Calculated results with some random noise added

Mobile interstitial B carrying total charge +3 in wurtzite BeO was studied in approximate HSE06 (remark: r2SCAN's barrier changed by +0.32 eV from the smaller supercell to the larger, so it may not be converged in the cell's size), where its hopping barrier for long-range diffusion (in all three dimensions) equals 2.12 eV.
Within approximate HSE06, interstitial Ar diffusion in ZrO2 in P21/c (monoclinic, charge 0) is found to have a rate-limiting migration barrier (within the (1 0 0) plane) of 2.48 eV.
Within approximate r2SCAN, the interstitial Hf atom in charge state +4 in GeO2 in P3121 (α-quartz) is found to have a migration barrier (along [0 0 1]) of 1.34 eV.
Ni interstitial in charge state +2 in SnO2 in P42/mnm (rutile, unpaired electrons: 2) was studied in approximate HSE06 (remark: By the program's test, r2SCAN's top is a crossing of two electronic states, and not a smooth saddle), where its migration enthalpy (along [0 0 1]) equals 0.73 eV.
Within approximate r2SCAN, the Cl_Se-V_Se pair with charge +3 in ZnSe in F-43m (zinc-blende) (remark: The guest and the vacancy have formal charges of one sign, so they may repel, and be kept together only by the definition) is found to have a migration energy (in all three dimensions) of 1.33 eV.
The 0 state of Ni atom at an interstitial site in InGaAs2 (ordered zinc-blende) was studied in approximate r2SCAN, where its migration barrier (in all three dimensions) equals 0.86 eV.
Within approximate HSE06, As on interstitial sites in charge state +1 in zinc-blende ZnS is found to have a migration barrier (in all three dimensions) of 0.74 eV.
Within approximate r2SCAN, Ta atom at an interstitial site in charge state +5 in Al2O3 in R-3c (corundum) (remark: 1 of the search's elastic bands or relaxations gave no result, which could hide a lower path; In r2SCAN a form with the displaced host atom further from the guest, or the host further rearranged, lies up to 0.3 eV below the lowest compact form) is found to have a migration enthalpy (along [0 0 1]) of 5.11 eV.
B in interstitial configuration in charge state -1 in HfO2 in Pca21 (polar orthorhombic) was studied in approximate HSE06, where its migration enthalpy (along [1 0 0]) equals 1.66 eV.
Within approximate HSE06, Al_int^+3 in C (diamond-cubic) is found to have a kinetic barrier to long-range diffusion (in all three dimensions) of 2.11 eV.
Within approximate r2SCAN, Mn_i with charge +3 in HfSiO4 in I41/amd (zircon-type, unpaired electrons: 4) is found to have a migration barrier (along [0 0 1]) of 1.57 eV.
Ca on interstitial sites with charge +2 in GaP (zinc-blende) was studied in approximate HSE06, where its migration barrier (in all three dimensions) equals 1.25 eV.